Estimates for ideal, clean interfaces

* P4/mmm MnAl(001) on R-3m Sr2NI(11-20): surrogate r2SCAN+rVV10 (remark: this method failed a lab check: work of separation) work of interfacial separation 1.25 J m-2
* P63/mmc Cd(0001) on P63/mcm Hf5Al3N(0001): surrogate r2SCAN+rVV10 work of interfacial separation 2.17 J m-2
* film of hexagonal Zr3Al3C5(0001) on orthorhombic YGe3(001): surrogate r2SCAN+rVV10 work of interfacial separation 2.15 J m-2
* Ce(001) on top of C-terminated Ti3AlC(111): surrogate r2SCAN+rVV10 (remark: this method has passed no lab check, and failed one on pairs that react) work of separation (WoS) 3.44 J m-2